# Neural-network predictions (not simulated directly)

ML-r²SCAN with HSE06 band edges run on Zr₂Pt₂GaSb (space group I4̄2d), Sn_Sb (remark: further charges may be stable) finished: transition level above valence band (0/-1) = 0.03 eV
ML-DFT-HSE06 run on Ca₂PtHfO₆ (space group P2₁/c), V_O (remark: further charges may be stable) finished: transition level above valence band (0/-1) = 2.84 eV
ML-r²SCAN+rVV10 with HSE06 band edges run on aluminum antimonide, Be_Al (remark: further charges may be stable) finished: transition level above valence band (0/-1) = 0.04 eV
ML-DFT-HSE06 run on BaSr₃O₄ (space group Cmmm), N_O (remark: further charges may be stable) finished: transition level above valence band (0/-1) = 2.36 eV
ML-DFT-HSE06 run on AgScO2 (space group R-3m), C on O's site (remark: further charges may be stable) finished: transition level above valence band (0/-1) = 2.31 eV
ML-DFT-HSE06 run on zinc pyroarsenate (space group C2/c), P_O (remark: further charges may be stable) finished: transition level above valence band (0/-1) = 2.82 eV
ML-r²SCAN+rVV10 with HSE06 band edges run on potassium hexabromotellurate (space group P2₁/c), V_K (remark: further charges may be stable) finished: transition level above valence band (0/-1) = 0.81 eV
ML-r²SCAN+rVV10 with HSE06 band edges run on BaLaAuTeSe₂ (space group Cmcm), C_Se (remark: further charges may be stable) finished: transition level above valence band (0/-1) = 0.63 eV